Machine-learning estimates, not calculations

Crystal	Method	Remark	Result
Er₂O₂Se (0001) covered by Bi (011̄5)	surrogate r2SCAN+rVV10	this method failed a lab check: work of separation	interface separation energy 0.36 J/m^2
YGe₃ (001) covered by YB₄ (100)	surrogate r2SCAN+rVV10	-	interface separation energy 2.35 J/m^2
Pm-3m LaMg(100) on P4/mmm BaNb4O6(100)	surrogate r2SCAN+rVV10	-	interface separation energy 2.03 J/m^2
AlAs (111)B covered by CdCl₂ (0001)	surrogate r2SCAN+rVV10	-	interface separation energy 0.43 J/m^2
NbSe₂ (0001) covered by Cr₃Si (111)	surrogate r2SCAN+rVV10	-	interface separation energy 2.58 J/m^2
CaMoO₄ (112) covered by Na (110)	surrogate r2SCAN+rVV10	this method failed a lab check: work of separation	interface separation energy 0.79 J/m^2
SrCeN₂ (101̄4) covered by Lu (101̄0)	surrogate r2SCAN+rVV10	this method failed a lab check: work of separation	interface separation energy 1.87 J/m^2
Sb (0001) on top of rhenium trioxide-structured ReO₃ (110)	surrogate r2SCAN+rVV10	this method has passed no lab check, and failed one on pairs that react	work of interfacial separation per unit area 0.33 J/m^2
RbBr (100) covered by Sr (101̄0)	surrogate r2SCAN+rVV10	this method failed a lab check: work of separation	interface separation energy 0.23 J/m^2
Y₄C₅ (110) covered by Pt₃Ge₂ (100)	surrogate r2SCAN+rVV10	-	interface separation energy 3.12 J/m^2
Fm-3m Cu(110) on I-42m NiSi3P4(100)	surrogate r2SCAN+rVV10	this method failed a lab check: work of separation	interface separation energy 2.24 J/m^2
TiSe₂ (0001) covered by V (100)	surrogate r2SCAN+rVV10	-	interface separation energy 2.46 J/m^2
V₃Sn (100) covered by Ho (101̄0)	surrogate r2SCAN+rVV10	-	interface separation energy 3.15 J/m^2
MgCl₂ (0001) covered by AlN (0001)A	surrogate r2SCAN+rVV10	-	interface separation energy 0.28 J/m^2
NiAl(110) on Si-ended Mo3Si(110) (A15 structure)	surrogate r2SCAN+rVV10	this method has passed no lab check, and failed one on pairs that react	work of interfacial separation per unit area 3.06 J/m^2
TaNi₂ (112) covered by Mo₂N (101)	surrogate r2SCAN+rVV10	-	interface separation energy 5.71 J/m^2
ScPd₃ (110) covered by NbTe₄ (110)	surrogate r2SCAN+rVV10	-	interface separation energy 2.1 J/m^2
Ag₂ZnSiO₄ (010) covered by NiGe (001)	surrogate r2SCAN+rVV10	this method failed a lab check: work of separation	interface separation energy 1.75 J/m^2
Pm-3m Ni3Ge(111) on Pnma Ca2Ge(100)	surrogate r2SCAN+rVV10	this method failed a lab check: work of separation	interface separation energy 1.46 J/m^2
CoAl (110) on top of Mo-terminated A15-structured Mo₃Si (110)	surrogate r2SCAN+rVV10	this method has passed no lab check, and failed one on pairs that react	work of interfacial separation per unit area 4.49 J/m^2
PdCoO₂ (011̄2) covered by NiMnSb (111)	surrogate r2SCAN+rVV10	-	interface separation energy 2.95 J/m^2
La₂Si₂O₇ (001) covered by FeB (001)	surrogate r2SCAN+rVV10	this method failed a lab check: work of separation	interface separation energy 1.15 J/m^2
P63/mmc Ru(0001) on Fd-3m LiGa(100)	surrogate r2SCAN+rVV10	-	interface separation energy 2.96 J/m^2
Pm (0001) covered by NbB (010)	surrogate r2SCAN+rVV10	-	interface separation energy 3.24 J/m^2